# Estimates from a network trained on simulations

Formula, Space group, Theory, Plasma energy [eV]
monoclinic Sb5HfC4, C2/m, ML-DFT-r2SCAN, 4.1
CoNiP4, P2/m, ML-DFT-r2SCAN, 3.4
orthorhombic AgZnMg14 intermetallic, Amm2, ML-DFT-r2SCAN, 6.0
orthorhombic Fe12Si3As, Pmmm, ML-DFT-r2SCAN, 4.1